Approximate values: calculated results with some random noise added.

Note that the approximate HSE06 with spin–orbit coupling hole barrier from the first layer into the second for GaSb/In0.0625Al0.9375As0.375Sb0.625 on InAs(001) is about 0.61 eV.
Turning to the In0.625Al0.375As0.4375Sb0.5625/In0.8125Ga0.1875As heterojunction, pseudomorphic on GaSb(001), the approximate HSE06 with spin–orbit coupling hole barrier from the first layer into the second amounts to about 0.2 eV.
Entry for In0.875Ga0.125As0.625P0.375/In0.875Ga0.125As0.4375P0.5625 on InP(001): approximate HSE06 with spin–orbit coupling hole barrier from the first layer into the second = -0.06 eV.
Our approximate HSE06 with spin–orbit coupling estimate of the hole barrier from the first layer into the second for the In0.5Al0.5As/Al0.9375Ga0.0625As0.625Sb0.375 heterojunction, pseudomorphic on InP(110) is about -0.05 eV.
Q: What is the approximate HSE06 with spin–orbit coupling hole barrier from the first layer into the second for the In0.3125Ga0.6875As0.8125Sb0.1875/In0.375Al0.25Ga0.375As heterojunction, pseudomorphic on InP(001)? A: 0.2 eV.
